ML-r2SCAN+rVV10 gives the Y4In2O (001) surface in I4/mmm, tetragonal a surface energy of 0.86 J/m2.